Estimated by a model fitted to DFT

[ML-r²SCAN+rVV10] I4/mmm Y2BiO2(103)/Fm-3m Li2Te(111) (remark: this method failed a lab check: work of separation): work of separation = 0.65 J/m2
[ML-r²SCAN+rVV10] Fm-3m CoSi2(110)/P-3m1 Ta2C(0001): work of separation = 4.89 J/m2
[ML-r²SCAN+rVV10] RuAl(110) in contact with O-terminated PdCoO2(0001) (delafossite type) (remark: this method has passed no lab check, and failed one on pairs that react): work of separation = 3.73 J/m2
[ML-r²SCAN+rVV10] C2/m Pt3Si(10-1) on I-42d ZnSiAs2(110) (remark: this method failed a lab check: work of separation): work of separation = 1.95 J/m2
[ML-r²SCAN+rVV10] Sr(001) in contact with BeAl2O4(100) (olivine type) (remark: this method failed a lab check: a work of adhesion's change between two substrates): work of separation = 2.1 J/m2
[ML-r²SCAN+rVV10] Im-3m Ra(110)/Fm-3m ThN(100): work of separation = 0.71 J/m2
[ML-r²SCAN+rVV10] Fd-3m LiGa(111)/P6_3/mmc VP(10-10): work of separation = 1.24 J/m2
[ML-r²SCAN+rVV10] Pmc2_1 InGaN2(010) [wurtzite (10-10)]/Pnma CuSbS2(100): work of separation = 1.15 J/m2
[ML-r²SCAN+rVV10] P6_3/mmc Re(10-10)/Pnma PtSi(011): work of separation = 3.68 J/m2
[ML-r²SCAN+rVV10] R-3m Ba3Nb2O8(01-12)/Pmn2_1 Cu2CdSiS4(010): work of separation = 0.63 J/m2
[ML-r²SCAN+rVV10] R-3 Ba2BiSbO6(10-14)/F-43m ScPtSb(110): work of separation = 1.89 J/m2
[ML-r²SCAN+rVV10] Y(0001) in contact with TiO2(101) (rutile structure) (remark: this method failed a lab check: a work of adhesion's change between two substrates): work of separation = 3.13 J/m2